Output of a DFT surrogate (not simulated directly):

When La2BP (Cmcm) is calculated with ML-r2SCAN+rVV10, the ε_2^inter(2 eV) is 9.9.